formula	functional	remark	ρ [g/cc]
Ge₅₈Se₁₅S₂₇ glass (at.%)	ML-r2SCAN+rVV10	a learned potential made the glass	4.3
non-crystalline Fe₇₁Co₁₅Ta₁₄ (at.%)	ML-r²SCAN	a learned potential made the glass	9.7
amorphous Ni76La24 oxynitride with 50% N	ML-r2SCAN+rVV10	a learned potential made the glass	6.1
La₂O₃–HfO₂–Ta₂O₅ glass (30.9 mol% La₂O₃, 52.9 mol% HfO₂, 16.2 mol% Ta₂O₅)	ML-r2SCAN+rVV10	a learned potential made the glass	7.7
amorphous Al69La22Si9 oxide	ML-r2SCAN+rVV10	a learned potential made the glass	4.0
Al₀.₇₂Si₀.₂₈O₀.₄₃N₀.₈ glass	ML-r2SCAN+rVV10	a learned potential made the glass	3.1
amorphous Al63B23Co14 oxide	ML-r2SCAN+rVV10	a learned potential made the glass	3.2
amorphous Y70Ta30	ML-r²SCAN	a learned potential made the glass	7.0
Ti₀.₆₁Nb₀.₂Sr₀.₁₉O₁.₃₄N₀.₃₈ glass	ML-r2SCAN+rVV10	a learned potential made the glass	4.4
In₄₉Ge₁₇Se₃₄ glass (at.%)	ML-r2SCAN+rVV10	a learned potential made the glass	5.9
SnO₂–Ga₂O₃–Al₂O₃ glass (77.3 mol% SnO₂, 13.5 mol% Ga₂O₃, 9.2 mol% Al₂O₃)	ML-r2SCAN+rVV10	a learned potential made the glass	6.0
amorphous Si53B26La21 oxynitride with 28% N	ML-r2SCAN+rVV10	a learned potential made the glass	3.5
In₆Se₈₁S₁₃ glass (at.%)	ML-r2SCAN+rVV10	a learned potential made the glass	4.1
Ba₁₅Ge₂₃Te₆₂ glass (at.%)	ML-r2SCAN+rVV10	a learned potential made the glass	5.4
amorphous Nb37Fe34Al29 oxynitride with 33% N	ML-r2SCAN+rVV10	a learned potential made the glass	4.8
amorphous Al46Hf33Si21 oxide	ML-r2SCAN+rVV10	a learned potential made the glass	5.3
Ge₆₀Te₁₂Se₁₆S₁₂ glass (at.%)	ML-r2SCAN+rVV10	a learned potential made the glass	4.8
amorphous Sb65In35 oxide	ML-r2SCAN+rVV10	a learned potential made the glass	6.3
Al₂O₃–BaO glass (38.9 mol% Al₂O₃, 61.1 mol% BaO)	ML-r2SCAN+rVV10	a learned potential made the glass	4.3
amorphous Ge19Si10S71	ML-r2SCAN+rVV10	a learned potential made the glass	2.3
Si₀.₅₃Hf₀.₂₈Sn₀.₁₉O₁.₆₃N₀.₂₄ glass	ML-r2SCAN+rVV10	a learned potential made the glass	5.1
HfO₂–Al₂O₃–P₂O₅ glass (85.7 mol% HfO₂, 9.7 mol% Al₂O₃, 4.6 mol% P₂O₅)	ML-r2SCAN+rVV10	a learned potential made the glass	8.0
non-crystalline Co₈₂Al₄Si₁₄ (at.%)	ML-r²SCAN	a learned potential made the glass	8.0
Al₂O₃–In₂O₃–SiO₂ glass (44.7 mol% Al₂O₃, 30.7 mol% In₂O₃, 24.6 mol% SiO₂)	ML-r2SCAN+rVV10	a learned potential made the glass	4.4